Ca2 S8 Zr3 in Fm-3m
functional: ML-r²SCAN
isochoric specific heat at 298 K: 0.48 J/(g K)

Al2 Mg13 O16 in R-3m, Cl(O)
functional: ML-r2SCAN with HSE06 band edges
remark: further charges may be stable
transition level below conduction band (0/-1): 0.1 eV